These calculated values have been blurred a little, so none is exact.

Modelling the Mg–vacancy complex (Mg_Al–V_N) in aluminium nitride with approximate DFT-HSE06, one finds that the double acceptor level (−/2−) above Ev is about 5.42 eV.
Applied to the F–Hf complex (F_O–Hf_La) in hexagonal lanthanum sesquioxide (P-3m1), approximate DFT-HSE06 gives the transition level (+/−) above Ev as about 4.8 eV.
In this work, the transition level (3−/5−) above Ev for substitutional P on the Si site (P_Si) in hafnon (hafnium(IV) silicate) (remark: some electrons of P_Si(-3) may be the host's own; some electrons of P_Si(-5) may be the host's own; P_Si(-5) may not be converged) at the approximate DFT-r2SCAN level is 5.79 eV.
The short answer is that the approximate DFT-HSE06 double acceptor level (−/2−) above Ev for the Li–N complex (Li_Zn–N_O) in zinc monoxide (remark: at or just beyond a band edge in HSE06) is about 2.73 eV.
Next is the N–Na complex (N_O–Na_Mg) in magnesium monoxide (remark: N_O–Na_Mg(+4) may not be converged), where approximate DFT-HSE06 puts the transition level (4+/3+) above Ev at 0.24 eV.
The short answer is that the approximate DFT-HSE06 acceptor level (0/−) above Ev for C on O's site next to Zr on In's site in bixbyite In2O3 (Ia-3) (remark: at or just beyond a band edge in HSE06) is about 2.59 eV.
At the approximate DFT-HSE06 level, the transition level (+/2−) above Ev for C on O's site next to Zr on Hf's site in monoclinic HfO2 (P21/c) is about 2.46 eV.
The table lists the approximate DFT-r2SCAN transition level (2+/0) above Ev for the N–Sr complex (N_O–Sr_Hf) in monoclinic hafnium(IV) oxide (remark: N_O–Sr_Hf(0) has rearranged away from the named sites; the host may rearrange around N_O–Sr_Hf(0)) as 1.33 eV.
In the case of Ge on Al's site next to interstitial N in wurtzite AlN (P63mc), the double donor level (2+/+) above Ev from approximate DFT-HSE06 is 1.2 eV.
We consider the Ga–vacancy complex (Ga_Al–V_N) in aluminium nitride (remark: at or just beyond a band edge in HSE06), for which the approximate DFT-HSE06 triple acceptor level (2−/3−) above Ev is 5.9 eV.
Applied to Sc on Ga's site next to a vacancy of Ga in wurtzite GaN (P63mc) (remark: Sc_Ga–v_Ga can rearrange into a lower defect), approximate DFT-HSE06 gives the triple acceptor level (2−/3−) above Ev as about 2.20 eV.
Method: approximate DFT-HSE06; property: donor level (+/0) above Ev; structure: the C–Hf complex (C_O–Hf_Si) in α-quartz silicon(IV) oxide (remark: C_O–Hf_Si(+1) may not be converged; the host may rearrange around C_O–Hf_Si(+1)); value: 2.7 eV.
When the Sr–Y complex (Sr_La–Y_La) in A-lanthanum sesquioxide (remark: the host may rearrange around Sr_La–Y_La(+1)) is treated with approximate DFT-HSE06, the donor level (+/0) above Ev is 0.61 eV.
The predicted acceptor level (0/−) above Ev for the Mg–Sc complex (Mg_Hf–Sc_Hf) in hafnium zirconate (Pc, alloy with ordered site occupancy) (remark: the host may rearrange around Mg_Hf–Sc_Hf(0)), using approximate PBE0, is about 1.13 eV.
